A fitted model's guesses for possibly hypothetical materials (not calculations)

ML-DFT-HSE06 gives Mg5Zn5Te8O2 (space group F222, no. 22) an optical permittivity ε_opt of 6.0.
ML-DFT-r2SCAN predicts that Y2Pd3CuSn4 (space group P-4m2) has a Drude plasma energy ħΩ_p of 5.2 eV.
ML-DFT-r2SCAN predicts that (Pr,Mg)Ox-inserted amorphous SiO2/HfO2 (inserted cations: 75% Pr, 25% Mg) (remark: a learned potential made the glass; this method failed a lab check; the HfO2 is largely crystalline) has a ΔVth of -0.57 V.
ML-DFT-r2SCAN predicts that the (001) facet of Au3Sn (space group Pmmn, no. 59) has a work function of 4.7 eV.
ML-r2SCAN+rVV10 predicts that the (112) facet of CaZrO (space group I4_1md, no. 109) has a work function of 3.0 eV.
ML-r2SCAN+U+rVV10 predicts that ZrWO4 (space group R-3m, no. 166) (remark: without LO-TO splitting) has a highest-frequency Γ mode without LO–TO splitting of 715 cm^-1.
ML-HSE06 + spin-orbit coupling predicts that Al0.125Ga0.875As/In0.75Ga0.25As0.9375P0.0625 on Ge(110) (remark: this method failed a lab check) has a valence band offset (Al0.125Ga0.875As relative to In0.75Ga0.25As0.9375P0.0625) of -0.4 eV.
ML-DD-RSH-CAM predicts that N vacancy in Li2CN2 (space group Pnnm) (remark: further charges may be stable) has an ε(−1/0) − Ev of 6.2 eV.
ML-DFT-r2SCAN gives Zn12ZrSi5O24 (space group P1, no. 1) (remark: without LO-TO splitting) a highest-frequency Γ mode without LO–TO splitting of 994 cm^-1.
ML-r2SCAN+rVV10 gives Cs5IBr4 (space group Immm, no. 71) a hole effective mass mh* of 2.7 m_0.
ML-DFT-r2SCAN predicts that the (001) facet of Hf3CoIrCuGaSb2 (space group Pm, no. 6) has an E_surf of 1.7 J/m^2.
ML-r2SCAN+rVV10 predicts that CoAl(100) [Pm-3m]/RbLaO2(10-14) [R-3m] (remark: this method failed a lab check) has an interfacial work of separation of 1.5 J/m^2.